ML-HSE06 + SOC gives InAs/In0.8125Al0.1875As0.8125P0.1875 on InP(001) (remark: this method failed a lab check) a band offset VBM(InAs) − VBM(In0.8125Al0.1875As0.8125P0.1875) of 0.25 eV.

ML-HSE06 + SOC predicts that the junction between AlP and Si0.40625Ge0.59375, coherently strained to (001)-oriented GaAs (remark: this method failed a lab check) has a band offset VBM(AlP) − VBM(Si0.40625Ge0.59375) of -1.20 eV.

ML-HSE06 + SOC gives the junction between Al0.0625Ga0.9375As0.9375Sb0.0625 and GaAs, coherently strained to (001)-oriented InP (remark: this method failed a lab check) a band offset VBM(Al0.0625Ga0.9375As0.9375Sb0.0625) − VBM(GaAs) of 0.01 eV.

ML-HSE06 + SOC predicts that the junction between In0.125Al0.875N and In0.1875Al0.5Ga0.3125N, coherently strained to (0001)-oriented Al0.625Ga0.375N (remark: this method failed a lab check) has a band offset VBM(In0.125Al0.875N) − VBM(In0.1875Al0.5Ga0.3125N) of -0.39 eV.

ML-HSE06 + SOC predicts that the junction between In0.125Al0.875As and In0.3125Al0.4375Ga0.25As, coherently strained to (001)-oriented InP (remark: this method failed a lab check) has a band offset VBM(In0.125Al0.875As) − VBM(In0.3125Al0.4375Ga0.25As) of -0.18 eV.

ML-HSE06 + SOC gives the junction between Zn0.8125Mg0.1875Se and In0.5Ga0.5P, coherently strained to (001)-oriented In0.25Ga0.75As (remark: this method failed a lab check) a band offset VBM(Zn0.8125Mg0.1875Se) − VBM(In0.5Ga0.5P) of -0.61 eV.

ML-HSE06 + SOC gives the junction between In0.375Ga0.625As and GaAs0.5625P0.4375, coherently strained to (001)-oriented In0.125Ga0.875As (remark: this method failed a lab check) a band offset VBM(In0.375Ga0.625As) − VBM(GaAs0.5625P0.4375) of 0.18 eV.

ML-HSE06 + SOC predicts that the junction between In0.4375Al0.5625As and Al0.6875Ga0.3125Sb, coherently strained to (001)-oriented InAs (remark: this method failed a lab check) has a band offset VBM(In0.4375Al0.5625As) − VBM(Al0.6875Ga0.3125Sb) of -0.50 eV.

ML-HSE06 + SOC predicts that the junction between ZnS0.5625Te0.4375 and ZnS0.25Se0.75, coherently strained to (001)-oriented GaAs0.8125P0.1875 (remark: this method failed a lab check) has a band offset VBM(ZnS0.5625Te0.4375) − VBM(ZnS0.25Se0.75) of 0.63 eV.

ML-HSE06 + SOC gives the junction between Ge and Si0.8125Ge0.1875, coherently strained to (110)-oriented Ge (remark: this method failed a lab check) a band offset VBM(Ge) − VBM(Si0.8125Ge0.1875) of 0.47 eV.

ML-HSE06 + SOC predicts that GaAs0.8125Sb0.1875/GaAs on InP(001) (remark: this method failed a lab check) has a band offset VBM(GaAs0.8125Sb0.1875) − VBM(GaAs) of 0.11 eV.

ML-HSE06 + SOC gives CdTe/Hg0.125Mg0.875Te on CdS0.375Te0.625(110) (remark: this method failed a lab check) a band offset VBM(CdTe) − VBM(Hg0.125Mg0.875Te) of 0.58 eV.